Eu16Mo7O44(SeO4) (space group Cm) | ML-HSE06 | estimated band gap: 2.82 eV
orthorhombic BiIO$_{11}$S$_{2}$Sn (space group P2$_{1}$2$_{1}$2$_{1}$) | ML-HSE06 | estimated band gap: 4.45 eV
tetragonal Ag$_{2}$As$_{2}$NaRb$_{3}$ (space group P4$_{2}$/m) | ML-HSE06 | estimated band gap: 1.71 eV
orthorhombic Ga$_{2}$Pd$_{15}$Te$_{3}$Zn$_{10}$ (space group Cmmm) | ML-HSE06 | estimated band gap: 0.00 eV
Sc2WO6 (space group P321) | ML-DD-RSH-CAM with spin-orbit coupling | estimated band gap: 5.61 eV
triclinic CuF$_{6}$GaSr (space group P$\bar{1}$) | ML-HSE06 | estimated band gap: 3.28 eV
Sr3CoSiN4 (space group P-1) | ML-DD-RSH-CAM | estimated band gap: 2.65 eV
orthorhombic O$_{8}$Pr$_{2}$Se$_{2}$Ta$_{3}$ (space group Pnnm) | ML-HSE06 (remark: 4f levels left out) | estimated band gap: 1.63 eV
orthorhombic AuPSe (space group Pnma) | ML-HSE06 | estimated band gap: 0.04 eV
hexagonal ordered HgTe$_{1.5}$S$_{0.5}$ (space group P6/m) | ML-HSE06 | estimated band gap: 0.75 eV
monoclinic Cu$_{12}$Pd$_{4}$Si$_{8}$Sr$_{9}$ (space group Cm) | ML-HSE06 | estimated band gap: 0.00 eV
tetragonal Sc$_{2}$Te$_{4}$Zn (space group I$\bar{4}$2d) | ML-HSE06 | estimated band gap: 1.11 eV